# Neural-network predictions

When SrH2 [Pnma] is calculated with ML-r2SCAN, the vibrational free energy at 200 K is 96.4 meV/atom.
We ran ML-r2SCAN on KAlO2 [R-3m] and found that its bulk modulus is 134 GPa.